Surrogate-model predictions

1. Pm-3m LaPd3(100) on P63/mmc YSF(10-10): estimated r2SCAN+rVV10 (remark: this method failed a lab check: work of separation) W_sep 0.93 J/m2
2. Fm-3m Cu (111) deposited on I-42d SiO2 (110): estimated r2SCAN+rVV10 (remark: this method failed a lab check: work of separation) W_sep 1.19 J/m2
3. P-3m1 PtSe2 (0001) deposited on P-4m2 HgCdTe2 (100) [zincblende (110)]: estimated r2SCAN+rVV10 (remark: this method failed a lab check: work of separation) W_sep 0.27 J/m2
4. F-43m AlAs (100) deposited on Pm-3m Rb3AuO (100): estimated r2SCAN+rVV10 W_sep 1.2 J/m2